Crystal	Space group	Functional	Predicted band gap [eV]
La2Rh3PdP4	P-4m2	ML-r²SCAN	0.0
Ca10Al6Ge13N30	P1	ML-r²SCAN	2.8